Machine-learning estimates, not calculations

At the ML-predicted r2SCAN level, interstitial Ta atoms [-1] in SiC (4H) shows a migration barrier of 2.43 eV.